formula, space group, system, method, remark, ionization potential [eV]
Zn2CaMoO6, Fm-3m, "(110) surface, from the bulk band edges", ML-HSE06 hybrid DFT, -, 7.5
orthorhombic ordered MgTe₀.₇₅Se₀.₂₅, "Pmn2₁, orthorhombic", "(010) facet, from the bulk band edges", ML-r2SCAN+rVV10, -, 6.3
hexagonal ordered GaTe₀.₂₅Se₀.₇₅, "P6₃mc, hexagonal", "(101̄0) facet, from the bulk band edges", ML-HSE06 hybrid DFT, -, 5.2
bodieite (Bi₂(SO₄)(TeO₃)₂), -, "(100) facet, from the bulk band edges", ML-HSE06 hybrid DFT, -, 7.5
tetragonal SrAl₂S₄, "I4̄, tetragonal", "(110) facet, from the bulk band edges", ML-HSE06 hybrid DFT, -, 7.0
rhombohedral Na₂GeTeO₆, "R3, rhombohedral", "(112̄3) facet, from the bulk band edges", ML-HSE06 hybrid DFT, -, 7.9
tetragonal CuMg₂GaSe₄, "I4̄2m, tetragonal", "(001) facet, from the bulk band edges", ML-HSE06 hybrid DFT, -, 6.9
HoMoO4Br, P-1, "(100) surface, from the bulk band edges", ML-r2SCAN meta-GGA, 4f levels left out, 7.8
rhombohedral Ca₃MoO₆, "R3̄, rhombohedral", "(101̄1) facet, from the bulk band edges", ML-HSE06 hybrid DFT, -, 6.2
monoclinic Sr₂FeN₂, "C2/m, monoclinic", "(201̄) facet, from the bulk band edges", ML-HSE06 hybrid DFT, -, 2.6
SrP2O6, P21/c, "(001) surface, from the bulk band edges", ML-HSE06 hybrid DFT, -, 9.7
Pr2Te5O13, P-1, "(001) surface, from the bulk band edges", ML-r2SCAN+rVV10, 4f levels left out, 5.6
Ba3CuSb2O9, C2/m, "(010) surface, from the bulk band edges", ML-HSE06 hybrid DFT, -, 6.7
monoclinic CsZrSe₂F, "P2₁/m, monoclinic", "(101̄) facet, from the bulk band edges", ML-r2SCAN meta-GGA, -, 4.9
tetragonal Hf₂O₃S, "P4/nmm, tetragonal", "(110) facet, from the bulk band edges", ML-HSE06 hybrid DFT, -, 6.2
Ca2GeO4, I4/mmm, "(001) surface, from the bulk band edges", ML-HSE06 hybrid DFT, -, 5.3
hexagonal Pb₇Br₂F₁₂, "P6̄, hexagonal", "(101̄0) facet, from the bulk band edges", ML-r2SCAN+U, -, 6.9
orthorhombic LiAlSe₂, "Pna2₁, orthorhombic", "(110) facet, from the bulk band edges", ML-r2SCAN meta-GGA, -, 6.6
monoclinic Gd₂Ti₂O₇, "C2/m, monoclinic", "(010) facet, from the bulk band edges", ML-r2SCAN meta-GGA, -, 5.7
trigonal Lu₂O₃, "P3̄m1, trigonal", "(101̄1) facet, from the bulk band edges", ML-r2SCAN meta-GGA, -, 6.2
monoclinic VB₂O₄, "C2/c, monoclinic", "(110) facet, from the bulk band edges", ML-HSE06 hybrid DFT, -, 5.7
orthorhombic SrGa₂SiO₃N₂, "P2₁2₁2₁, orthorhombic", "(011) facet, from the bulk band edges", ML-HSE06 hybrid DFT, -, 6.4
orthorhombic NiCrO₄, "Cmcm, orthorhombic", "(001) facet, from the bulk band edges", ML-HSE06 hybrid DFT, -, 7.7
Sr2YInSe5, Cmc21, "(100) surface, from the bulk band edges", ML-HSE06 hybrid DFT, -, 5.5